# Surrogate-model predictions for materials that may not exist

Sc₃NbRu₄ (#139)
functional: ML-r²SCAN
elastic shear modulus: 84 GPa

amorphous 66.7SiO₂-33.3La₂O₃ (mol%)
functional: ML-r²SCAN
remark: a learned potential made the glass
predicted Eg (with band tails): 4.53 eV